All values below are estimates from a machine-learned model of what the named method would give, not calculations or measurements. Some random noise has been added.

Evaluating the association energy (energy released on pairing, with all species neutral) for an extra vanadium atom between lattice sites and Ru on the Ge sublattice side by side in germanium with estimated HSE06 gives 1.9 eV.
This section concerns the Zr_i defect and Ca on a host lattice site side by side in Si, whose pair dissociation energy (energy needed to split the neutral pair into isolated neutral defects) in estimated HSE06 is about 2.8 eV.
The estimated HSE06 number for the attachment energy (one extra neutral interstitial joining a neutral cluster, positive if bound) of the Ti_i defect held at a vacancy decorated with one Sn on adjacent substitutional sites in Ge (Fd-3m) is about 2.69 eV.
Checked the estimated HSE06 defect-pair binding energy for one Pt atom in an interstitial position with Bi at a site normally held by Ge as its nearest neighbour in SiGe (F-43m) (remark: all defects neutral) and got 0.47 eV.
In this work, the total binding energy (neutral cluster relative to all its separate neutral parts, positive if bound) for the CGaV cluster in Si (Fd-3m) at the estimated HSE06 level is about 1.7 eV.
